formula & space group & case & theory & remark & result \\
\hline
melt-quenched amorphous Se$_{0.5}$Ge$_{0.33}$Te$_{0.11}$As$_{0.06}$ & - & - & ML-hybrid DFT (HSE06) & a learned potential made the glass & estimated band gap excluding tail states 1.86 eV \\
V$_2$SnMoN$_7$ & P6$_3$/mmc, no. 194 & - & ML-DFT (PBEsol) & - & modulus of rigidity 143 GPa \\
IrSn$_3$O$_8$ & Immm, no. 71 & oxygen vacancy (V$_\text{O}$) diffusion, ion charge: -2, path: the easiest & ML-r2SCAN on a learned potential's paths & - & migration barrier E$_m$ 1.57 eV \\
ScRh/AlN(10$\bar{1}$0) contact & - & - & ML-r2SCAN with HSE06 band edges & this method failed a lab check & E$_c$ − E$_F$ at the interface 2.48 eV \\
amorphous In0.9Be0.1O1.45 on 4H-SiC & - & - & ML-r2SCAN with hybrid band edges & a learned potential made the glass; this method failed a lab check & conduction band offset (CBO, In$_{0.9}$Be$_{0.1}$O$_{1.45}$ minus 4H-SiC) -1.85 eV \\
Zn$_{0.4375}$Cd$_{0.3125}$Mg$_{0.25}$S$_{0.125}$Te$_{0.875}$/InAs$_{1-x}$Sb$_x$ (x = 0.1875) heterostructure (substrate: InAs$_{0.5}$P$_{0.5}$(001)) & - & - & ML-HSE06 with spin–orbit coupling & this method failed a lab check & conduction-band edge of InAs$_{0.8125}$Sb$_{0.1875}$ above that of Zn$_{0.4375}$Cd$_{0.3125}$Mg$_{0.25}$S$_{0.125}$Te$_{0.875}$ -1.20 eV \\
ZrBi/AlGaN$_2$(0001) contact & - & - & ML-DFT (r2SCAN) & - & γ$_{int}$ 0.60 J/m^2 \\
Sr$_3$Y$_5$TlHg$_4$Sb$_2$Pd$_7$(210) slab & P$\bar{4}$3m, no. 215 & - & ML-DFT (r2SCAN) & - & workfunction 3.27 eV \\